Estimated by a model fitted to DFT

{"formula": "MAX-phase Zr2InN(0001) with an orthorhombic WTe2(001) overlayer", "xc": "estimated r²SCAN+rVV10", "work of separation [J/m²]": 1.57}
{"formula": "P4/nmm TaMoN(001) on F-43m TbNiSb(100)", "xc": "estimated r²SCAN+rVV10", "remark": "this method failed a lab check: work of separation", "work of separation [J/m²]": 1.85}
{"formula": "cubic LaSn3(111) with a tetragonal FePt(001) overlayer", "xc": "estimated r²SCAN+rVV10", "work of separation [J/m²]": 3.16}
{"formula": "hexagonal InN(10-10) with a cubic NiMnSb(100) overlayer", "xc": "estimated r²SCAN+rVV10", "remark": "this method failed a lab check: work of separation", "work of separation [J/m²]": 2.18}
{"formula": "rhombohedral MoS2(0001) with a MgCu2-type NdPt2(100) overlayer", "xc": "estimated r²SCAN+rVV10", "remark": "this method failed a lab check: work of separation", "work of separation [J/m²]": 1.2}
{"formula": "GdFeO3-type SrRuO3(010) with a rhombohedral perovskite LaCuO3(01-12) overlayer", "xc": "estimated r²SCAN+rVV10", "work of separation [J/m²]": 3.52}
{"formula": "Nb2O5(111) (B-type pentoxide structure)–Be(0001) interface", "xc": "estimated r²SCAN+rVV10", "remark": "this method failed a lab check: a work of adhesion's change between two substrates", "work of separation [J/m²]": 1.34}
{"formula": "3C-Ag(100) with a cubic LaNi2(100) overlayer", "xc": "estimated r²SCAN+rVV10", "work of separation [J/m²]": 2.14}
{"formula": "P63/mmc Dy(0001) on C2/m CoGe(100)", "xc": "estimated r²SCAN+rVV10", "work of separation [J/m²]": 3.47}
{"formula": "tetragonal BaHI(001) with an orthorhombic Zr2Se(010) overlayer", "xc": "estimated r²SCAN+rVV10", "remark": "this method failed a lab check: work of separation", "work of separation [J/m²]": 0.51}
{"formula": "Pm-3m Ni3Si(110) on Pm-3m TmAu(110)", "xc": "estimated r²SCAN+rVV10", "work of separation [J/m²]": 3.91}
{"formula": "β-Co(110) with an orthorhombic ZrPtGe(100) overlayer", "xc": "estimated r²SCAN+rVV10", "work of separation [J/m²]": 4.33}